Estimates, from a fitted model

Dy2Bi | ML-estimated ΔH_f | -0.83 eV/atom
The ML-estimated highest Γ-point phonon frequency of SnCO3 (Pnma) is 1800 cm⁻¹.
As discussed, the ML-estimated bulk modulus of Lu$_{2}$Er$_{2}$Al$_{2}$S$_{9}$ is 61 GPa.
Product: SrBe$_{2}$P$_{2}$ [P$\bar{3}$m1, No. 164]
ML-estimated lattice contribution to the thermal conductivity: 16.6 W/m·K
The ML-estimated electrical resistivity of NiMnAs lies near 230 microhm-centimetres.
The ML-estimated lattice parameter c of Pr$_{2.9}$Sm$_{0.1}$Si$_{4}$B$_{10}$Ru$_{29}$ [P4/nmm, No. 129] has a value of 3.252 ångströms.
If I recall correctly, Ba0.08Sr0.92O [Fm-3m] has an ML-estimated a-axis lattice constant of 5.789 Å.
We note that NbO$_{8}$Tl$_{3}$ has an ML-estimated highest Raman-active frequency of 94.2 meV.
Typical value at room temperature, ML-estimated Debye temperature of LaInRu: 205 K
"Ru2FeSi","ML-estimated enthalpy of formation","-0.27 eV/atom"
γ-Fe$_{23}$C$_{6}$ is associated with an ML-estimated lattice constant of 9.00 Å.
Right, the ML-estimated band gap of LaAlEuS$_{4}$ is 2.0 eV.
Under ambient conditions, SmGe2Os2 has an ML-estimated Debye temperature of 287 K.
Per our discussion, Y4Pb3 has an ML-estimated enthalpy of formation ΔH_f of -0.73 eV per atom.
YbSi$_{2}$NiP$_{4}$ has an ML-estimated Debye temperature of approximately 431 kelvin.
The room-temperature ML-estimated Young modulus of GeAlTi$_{6}$C$_{4}$ is 300 gigapascals.